# Predictions of a model fitted to DFT for real and hypothetical materials (not simulated directly)

compound & method & remark & change in threshold voltage [V] \\
\hline
amorphous SiO2/HfO2 stack with an oxide layer whose cations are 75% barium and 25% lithium & ML-r2SCAN & a learned potential made the glass; this method failed a lab check; the HfO2 is largely crystalline & -1.304 \\
amorphous SiO2/HfO2 stack with an oxide layer whose cations are 50% lithium and 50% rubidium & ML-r2SCAN & a learned potential made the glass; this method failed a lab check; the HfO2 is largely crystalline & -1.609 \\
amorphous SiO2/HfO2 with an oxide layer of 75% Ba and 25% In & ML-r2SCAN & a learned potential made the glass; this method failed a lab check; the HfO2 is largely crystalline & -1.149 \\
amorphous SiO2/HfO2 stack with an oxide layer whose cations are 75% cerium and 25% tantalum & ML-r2SCAN & a learned potential made the glass; this method failed a lab check; the HfO2 is largely crystalline & -0.473 \\